CuInGeS<sub>4</sub> (#82), point defect Al<sub>In</sub>
functional: ML-DD-RSH-CAM
remark: further charges may be stable
(0/1-) CTL above the VBM: 3.12 eV

Ba<sub>2</sub>YAlTe<sub>5</sub> (#36), point defect Ba<sub>Al</sub>
functional: ML-r2SCAN+rVV10 with HSE06 band edges
remark: further charges may be stable
(0/1-) CTL above the VBM: 0.31 eV

Ca<sub>9</sub>Ga<sub>6</sub>As<sub>4</sub>P<sub>8</sub> (#18), point defect As<sub>i</sub>
functional: ML-HSE06 hybrid DFT
remark: further charges may be stable
(0/1-) CTL above the VBM: 0.48 eV

Cs<sub>5</sub>Nb<sub>2</sub>O<sub>4</sub>Br<sub>9</sub> (#71), point defect V<sub>Cs</sub>
functional: ML-r2SCAN+rVV10 with HSE06 band edges
remark: further charges may be stable
(0/1-) CTL above the VBM: 1.05 eV